# Neural-network predictions for possibly hypothetical materials (not calculations)

* CdNiMo2O8 (P2/c, no. 13): ML-r²SCAN+U magnetization 0.003 T